crystal, symmetry, system, theory, migration barrier Em [eV]
CuSbOSe, Aem2, "Se migration by the vacancy mechanism, charge: 1, path: the easiest", ML-r²SCAN on a learned potential's paths, 0.69
Be2Ge3O8, P4332, "Be migration by the interstitial mechanism, charge: 2, path: the easiest", ML-HSE06 on a learned potential's paths, 1.23
La3PaRb3S8, No. 166, "rubidium vacancy (V_{Rb}) diffusion, ion charge: 1, path: the easiest", ML-HSE06 on a learned potential's paths, 0.77
BaHf4Pt, No. 51, "Hf_{i} diffusion, path: the easiest", ML-r²SCAN on a learned potential's paths, 0.73
CuO3Pb2, No. 71, "lead vacancy (V_{Pb}) diffusion, ion charge: 2, path: the easiest", ML-r²SCAN on a learned potential's paths, 1.27
B4Nb4Ta, No. 87, "niobium vacancy (V_{Nb}) diffusion, path: the easiest", ML-r²SCAN on a learned potential's paths, 3.33
Li7Mn23O43, P622, "Mn migration by the interstitial mechanism, charge: 2, path: the easiest", ML-r²SCAN+U on a learned potential's paths, 1.67
C22H30N4O2, No. 2, "hydrogen vacancy (V_{H}) diffusion, ion charge: 2, path: the easiest", ML-r²SCAN on a learned potential's paths, 0.67
La4NiSb5, No. 129, "nickel vacancy (V_{Ni}) diffusion, path: the easiest", ML-r²SCAN+rVV10 on a learned potential's paths, 1.29
CaAg4W3O12, P2/c, "Ag migration by the vacancy mechanism, charge: 1, path: the easiest", ML-r²SCAN on a learned potential's paths, 0.47
AlIn2P3, No. 119, "In_{i} diffusion, ion charge: 2, path: the easiest", ML-r²SCAN+rVV10 on a learned potential's paths, 0.84
SrZnNiO3, Pmmn, "O migration by the vacancy mechanism, charge: -2, path: the easiest", ML-HSE06 on a learned potential's paths, 0.76
Al3As4In, No. 8, "Al_{i} diffusion, ion charge: 3, path: the easiest", ML-r²SCAN on a learned potential's paths, 1.05
In3La2NiPt13, No. 160, "platinum vacancy (V_{Pt}) diffusion, path: the easiest", ML-r²SCAN on a learned potential's paths, 1.42
BiOSr3, No. 221, "O_{i} diffusion, path: the easiest", ML-r²SCAN+rVV10 on a learned potential's paths, 0.72
Li2O, Pn-3m, "Li migration by the vacancy mechanism, charge: 1, path: the easiest", ML-r²SCAN on a learned potential's paths, 0.16
calcium hafnium oxide, No. 62, "calcium vacancy (V_{Ca}) diffusion, ion charge: 2, path: the easiest", ML-HSE06 on a learned potential's paths, 2.99
Ba4Hf3O12Ti, No. 107, "oxygen vacancy (V_{O}) diffusion, ion charge: -2, path: the easiest", ML-r²SCAN on a learned potential's paths, 0.80
Be4CaMgP4, No. 10, "beryllium vacancy (V_{Be}) diffusion, path: the easiest", ML-r²SCAN on a learned potential's paths, 1.21
AlSe3Y, No. 62, "selenium vacancy (V_{Se}) diffusion, ion charge: -2, path: the easiest", ML-r²SCAN on a learned potential's paths, 0.93
AgBiS2, I-42d, "Ag migration by the vacancy mechanism, charge: 1, path: the easiest", ML-r²SCAN on a learned potential's paths, 0.34
CsLu10Na5O18, No. 12, "sodium vacancy (V_{Na}) diffusion, ion charge: 2, path: the easiest", ML-r²SCAN on a learned potential's paths, 0.85
C2CuNi2, No. 127, "carbon vacancy (V_{C}) diffusion, path: the easiest", ML-r²SCAN on a learned potential's paths, 1.39
BaP2Pd2, No. 11, "barium vacancy (V_{Ba}) diffusion, ion charge: 2, path: the easiest", ML-r²SCAN+rVV10 on a learned potential's paths, 2.01
AgAl6B3FFe3O30Si6, No. 160, "fluorine vacancy (V_{F}) diffusion, ion charge: -1, path: the easiest", ML-r²SCAN+U on a learned potential's paths, 4.94
natalyite (NaO6Si2V), -, "sodium vacancy (Va_{Na}) diffusion, ion charge: 1, path: the easiest", ML-HSE06 on a learned potential's paths, 1.84
Ga3Mg5, No. 65, "gallium vacancy (V_{Ga}) diffusion, path: the easiest", ML-r²SCAN on a learned potential's paths, 0.68
As2CoFe6Pd2, No. 187, "iron vacancy (V_{Fe}) diffusion, path: the easiest", ML-r²SCAN+rVV10 on a learned potential's paths, 0.74
VPtGa, F-43m, "Ga migration by the interstitial mechanism, path: the easiest", ML-HSE06 on a learned potential's paths, 0.87
O7Pd16, No. 217, "O_{i} diffusion, path: the easiest", ML-r²SCAN on a learned potential's paths, 0.98
InCr5S8, C2/m, "S migration by the vacancy mechanism, charge: -2, path: the easiest", ML-HSE06 on a learned potential's paths, 1.33
beryllium diphosphide, No. 15, "beryllium vacancy (V_{Be}) diffusion, ion charge: 2, path: the easiest", ML-HSE06 on a learned potential's paths, 2.38